Approximate values from a learned model for real and hypothetical materials:

1. BaLa2 in Cmce: ML-r²SCAN cohesive energy of the solid 3.21 eV/atom